Estimated by a model fitted to DFT

We ran surrogate r²SCAN+rVV10 on hexagonal Re(0001)/tetragonal Zr2Si(101) and found that its work of separation (WoS) is 4.02 J m-2.